ML estimates (not simulated directly):

[ML-r2SCAN] Hf18TiNbO7 in Imm2: estimated bandgap = 0.00 eV
[ML-r²SCAN+U] CrPbMoO6 in P42nm (remark: without LO-TO splitting): highest-frequency Γ mode without LO–TO splitting = 772 1/cm
[ML-HSE06] NdAs3O9 in Cc: ε_inf = 2.76
[ML-r2SCAN] Pt5Co4 (301) surface in I4/mmm: NH3 adsorption energy (r2SCAN) = -1.05 eV
[ML-r2SCAN] TaTi3Al5Cd in Cm: formation energy = -0.32 eV/atom
[ML-HSE06] La3N2Cl3 in Cmmm: estimated bandgap = 2.67 eV
[ML-r2SCAN] Sr3Sn2 (100) surface in P43212, from the bulk band edges: ionization energy = 2.75 eV
[ML-r²SCAN+rVV10] glassy Si0.37Te0.36Ge0.27 (remark: a learned potential made the glass): formation energy = 0.11 eV/atom
[ML-r²SCAN+U] Mn4Ag3F11 in R-3 (remark: without LO-TO splitting): highest-frequency Γ mode without LO–TO splitting = 444 1/cm
[ML-r²SCAN, quasi-harmonic to first order] Cr4As3 in C2/m: average linear CTE at 300 K (r2SCAN) = 14.5 ppm/°C
[ML-r²SCAN+rVV10] 1L PdSe2 in contact with Al(110): energy per unit area to separate the interface into unrelaxed slabs = 1.99 J/m²
[ML-r²SCAN+rVV10] Ag2CdZrS4 (120) surface in Pmn21: surface energy = 0.40 J/m²
[ML-HSE06] SrPbMgO4 in P2/m: estimated bandgap = 2.85 eV
[ML-r²SCAN+rVV10] tetragonal Ba4Sb2O(101) covered by orthorhombic SrRuO3(010) (remark: this method failed a lab check): work of separation = 2.42 J/m²
[ML-r2SCAN] CrCo3Ga2 in Cmmm, (001) surface: E_vac − EF = 4.46 eV
[ML-HSE06] La2AlPO7 in P1: ε_inf = 3.26